Surrogate-model predictions

crystal & functional & remark & work of separation [J/m²] \\
\hline
VH$_2$(111) (Fm$\bar{3}$m) grown on Ac(110) (Fm$\bar{3}$m) & ML-r²SCAN+rVV10 & - & 1.51 \\
NaHoS$_2$(10$\bar{1}$4) (R$\bar{3}$m) grown on SrBi$_2$Ta$_2$O$_9$(100) (Cmc2$_1$) & ML-r²SCAN+rVV10 & - & 1.08 \\
Mo(110) (Im$\bar{3}$m) grown on K$_2$SO$_4$(001) (Pnma) & ML-r²SCAN+rVV10 & this method failed a lab check: work of separation & 0.49 \\
Al(100) (Fm$\bar{3}$m) grown on TiNiSn(110) (F$\bar{4}$3m) & ML-r²SCAN+rVV10 & this method failed a lab check: work of separation & 2.79 \\
LaMg(110) (Pm$\bar{3}$m) grown on KBr(100) (Fm$\bar{3}$m) & ML-r²SCAN+rVV10 & this method failed a lab check: work of separation & 0.3 \\
Na(100) (Im$\bar{3}$m) grown on SnO(001) (P4/nmm) & ML-r²SCAN+rVV10 & this method failed a lab check: work of separation & 0.31 \\
P42/mnm IrO2(101) on R-3m Ti8C5(0001) & ML-r²SCAN+rVV10 & - & 6.6 \\
Pd$_2$Ge(10$\bar{1}$0) (P$\bar{6}$2m) grown on TiN(100) (Fm$\bar{3}$m) & ML-r²SCAN+rVV10 & - & 1.92 \\